Machine-learning estimates, not calculations

Calculations on a film of body-centered tetragonal In(101) on tetragonal MoSi2(110) with ML-estimated r2SCAN+rVV10 yield a work of separation of 1.7 J/m².

Calculations on a film of δ-Ni2Si(001) on hexagonal Ru(10-10) with ML-estimated r2SCAN+rVV10 yield a work of separation of 4.6 J/m².

With ML-estimated r2SCAN+rVV10, we obtain for a film of rhombohedral PdCoO2(01-12) on orthorhombic PtGe2(010) a work of separation of 1.7 J/m².

With ML-estimated r2SCAN+rVV10, we obtain for a film of rock-salt PaN(111) on spinel Mg2GeO4(111) (remark: this method failed a lab check: work of separation) a work of separation of 4.4 J/m².

With ML-estimated r2SCAN+rVV10, we obtain for a film of cubic Rb2PtCl6(110) on cubic ZnSe(110) a work of separation of 0.2 J/m².

Calculations on a film of monoclinic CuAl(001) on cubic AgBr(100) with ML-estimated r2SCAN+rVV10 (remark: this method failed a lab check: work of separation) yield a work of separation of 1.4 J/m².

Calculations on a film of orthorhombic Sc2Te3(001) on cubic Rb2Se(110) with ML-estimated r2SCAN+rVV10 yield a work of separation of 0.6 J/m².

With ML-estimated r2SCAN+rVV10, we obtain for a film of fcc Pt(110) on hcp Os(0001) a work of separation of 4.6 J/m².